Estimates, from a fitted model

Columns: ML-estimated band gap [eV]; ML-estimated volume per atom [Å³/atom]
Fe2As2.7P0.3H6C2NO11: 2.92 11.2
Sb0.2Bi0.8SCl: 1.90 25
Ca5Al6SiTe4S12: 3.32 25
Pb2SmLi5S6: 2.06 20
triclinic Ca3H8C14S6N10 (P-1): 3.89 14.1
Tl2ZnSnTe4: 0.68 31
RbHS: 4.42 25
In0.8Sc1.2AgS3.5: 1.91 21
cubic LaFe4P9.6Se2.4 (Im-3): 0.13 15.3
La2SeS2: 2.64 27
Ca2NiSO6: 4.23 11.7
Bi3.8La0.2ClI3O4: 1.76 23
Sr2SiGd2O7: 6.07 13.9
CuBi(AsSe3)2: 0.93 25
K3SrWCl3O12: 4.82 16.7
Cs2Re3Se6: 0.63 29
K6Pr2As3Cl21: 3.43 29
Pb6NBrO7: 2.68 19.8
NbInW2O8: 1.41 12.0
BaSiNiO4: 4.13 13.8
KCrSi0.6Se1.4O6: 3.09 13.8
BiAl2.95Ga0.05O6: 3.77 11.6
In3PO7: 4.20 12.3
Sr3P2: 1.38 31